Estimates for ideal, clean interfaces

When P42/mnm TaO2(110) on I4/m Nb5Se4(110) is calculated with ML-predicted r²SCAN+rVV10, the W_sep is 0.86 J/m2.

When Tl(0001) on CaO(110) (rock salt structure) is calculated with ML-predicted r²SCAN+rVV10 (remark: this method failed a lab check: a work of adhesion's change between two substrates), the W_sep is 0.9 J/m2.

When Hf(0001) on GaN(10−10) (wurtzite structure) is calculated with ML-predicted r²SCAN+rVV10 (remark: this method failed its lab check), the W_sep is 3.12 J/m2.

We ran ML-predicted r²SCAN+rVV10 on Nb₆C₅(11-1) [C2/m] on Co(100) [Fm-3m] and found that its W_sep is 3.4 J/m2.

When TaS₂(0001) [P6₃/mmc] on RuP₂(010) [Pnnm] is calculated with ML-predicted r²SCAN+rVV10 (remark: this method failed a lab check: work of separation), the W_sep is 0.73 J/m2.

We ran ML-predicted r²SCAN+rVV10 on YSi₂(10-10) [P6/mmm] on MnAs(10-10) [P6₃/mmc] and found that its W_sep is 1.5 J/m2.

When NiSi₂(111) [Fm-3m] on Ir(100) [Fm-3m] is calculated with ML-predicted r²SCAN+rVV10, the W_sep is 4.69 J/m2.

When Au(111) [Fm-3m] on CeO₂(110) [Fm-3m] is calculated with ML-predicted r²SCAN+rVV10 (remark: this method failed a lab check: work of separation), the W_sep is 0.81 J/m2.

When Rb₂PtC₂(10-10) [P-3m1] on NaCl(110) [Fm-3m] is calculated with ML-predicted r²SCAN+rVV10, the W_sep is 0.37 J/m2.

When Pm-3n W(100) on Immm K2PtS2(001) is calculated with ML-predicted r²SCAN+rVV10 (remark: this method failed a lab check: work of separation), the W_sep is 0.79 J/m2.

When Ti₃AlN(100) [Pm-3m] on Mo(100) [Im-3m] is calculated with ML-predicted r²SCAN+rVV10, the W_sep is 3.95 J/m2.

We ran ML-predicted r²SCAN+rVV10 on RuAl(100) [Pm-3m] on SrSn₂As₂(0001) [R-3m] and found that its W_sep is 3.45 J/m2.